Properties predicted by machine learning for real and hypothetical materials (not first-principles results)

Au5Sn/H-terminated diamond(111) interface; ML-r2SCAN with HSE06 band edges (remark: this method failed a lab check); electron barrier height: 4.81 eV
a-(Al2O3)0.408(MgO)0.592; an ML model of a learned potential; mass per unit volume: 2.87 g/cm^3
Be2C5V4 (space group #166); ML-PBEsol; electron-phonon resistivity at 300 K: 33.2 uOhm cm
P63/mmc Zr(0001) on R3m P2OSe2(0001); ML-r2SCAN+rVV10 with HSE06 band edges (remark: this method failed a lab check); electron barrier height: 0.50 eV
BeSe4Zn3 (space group #121); ML-HSEsol; high-frequency dielectric constant ε_∞: 6.00
CSiTa2 (space group #194); ML-r2SCAN; electron-phonon resistivity at 300 K: 20.9 uOhm cm
rhodium, dilute Ge solute; ML-r2SCAN; E_sol relative to the pure solute element: -0.80 eV
ordered Mg0.25Cd0.75S(100) slab (space group #215), from the bulk band edges; ML-HSE06; ionisation energy: 6.37 eV
Co3MgW2(10-12) slab (space group #180); ML-r2SCAN; E_vac − E_F: 4.15 eV
amorphous As54La43Al3 oxide; ML-r2SCAN (remark: a learned potential made the glass); estimated electronic band gap taking tail states into account: 3.82 eV
C6CaF (space group #187); ML-PBEsol; electron-phonon resistivity at 300 K: 6.6 uOhm cm
GeLi2Se2 (space group #11), N_Ge center; ML-r2SCAN+rVV10 with HSE06 band edges (remark: further charges may be stable); (0/-) defect level above the top of the valence band: 0.44 eV
Al6Fe (space group #63), Al and Fe on each other's sites, charge: 0; ML-r2SCAN; formation energy of a close antisite pair: 1.58 eV
β-Al0.75In0.5Ga0.75O3/β-Ga1.25Al0.75O3 heterojunction, strained to β-Al1.5In0.25Ga0.25O3 (−201); an ML model of a dielectric-dependent hybrid + SOC (remark: this method failed a lab check); conduction band offset ΔE_c (positive if lower in the first layer): 0.47 eV
Mg2TeSe (space group Cm), F on Te's site; ML-DD-RSH-CAM (remark: further charges may be stable); (+/0) defect level above the top of the valence band: 2.88 eV
a-(Al2O3)0.408(TiO2)0.408(SiO2)0.183; ML-r2SCAN (remark: a learned potential made the glass); formation energy: -3.07 eV atom⁻¹
Ag2In2Si3Te12V2 (space group #82), Va_Ag center; ML-r2SCAN+rVV10 with HSE06 band edges (remark: further charges may be stable); (0/-) defect level above the top of the valence band: 0.12 eV
niobium, dilute Pt solute; ML-r2SCAN; E_sol relative to the pure solute element: -1.91 eV
a-Al0.37Si0.37Zr0.15B0.11O1.28N0.32; ML-r2SCAN+rVV10 (remark: a learned potential made the glass); formation energy: -2.68 eV atom⁻¹
YAuO2 (space group R-3m), Ti on Y's site; an ML model of the study of a defect (r2SCAN, against HSE06's band edges, with one trapped carrier's self-interaction removed) (remark: further charges may be stable); formation energy of the defect with the Fermi level at mid-gap, under growth conditions that favour it: 2.30 eV
CaO(100) grown on NaErS2(0001); ML-r2SCAN+rVV10 with HSE06 band edges (remark: 4f levels left out); valence band offset ΔE_v (positive if lower in the substrate): -0.70 eV
GaLi2Ta (space group #99); ML-r2SCAN; formation enthalpy: -0.07 eV atom⁻¹
BaSnO3 (space group Pm-3m), F on O's site; ML-r2SCAN with HSE06 band edges (remark: further charges may be stable); (+/0) defect level above the top of the valence band: 2.50 eV